A machine-learned model estimated all of the following values to approximate the stated functional; they are not calculations or measurements. Some random noise has been added.

We consider a single F atom replacing Si with N occupying one Si site as its nearest neighbour in SiGe, for which the ML-HSE06 pair binding energy (neutral charge states, negative if unbound) is 1.3 eV.
Density functional theory with ML-HSE06 puts the binding energy (energy released when two neutral defects form a neutral pair) for substitutional Y on the Si site with substitutional Mn on the Ge site as its nearest neighbour in SiGe, ordered as zinc blende (the real alloy is random) at about 2.24 eV.
Based on ML-HSE06, the defect-defect binding energy for the 1NN complex of C at an interstitial site with the Na interstitial in Si (Fd-3m) (remark: all defects neutral) is estimated at 1.4 eV.
With exchange and correlation described by ML-HSE06, the neutral-state binding energy for the 1NN complex of a single O atom replacing Ge with Sr on a host lattice site in germanium is 3.5 eV.
For the defect in Si (Fd-3m) made by adding the Ag_i defect to a cluster of two N substituted next to a vacancy, the ML-HSE06 trapping energy (energy released when the neutral cluster binds one more neutral interstitial) is 3.8 eV.
We consider a complex of one vacancy and four Se on adjoining lattice sites in Si with the B_i defect attached, for which the ML-HSE06 sequential binding energy (energy with which the preformed neutral cluster holds one further neutral interstitial) is 2.7 eV.
